Values estimated by a neural network for known or invented materials (not first-principles results)

ML-r2SCAN with HSE06 band edges run on La₃YO₆ [#148], Zr_La, Δμ at the growth limit of lowest defect ΔHf (remark: further charges may be stable) finished: energy of defect formation with the Fermi level at the gap centre = -0.76 eV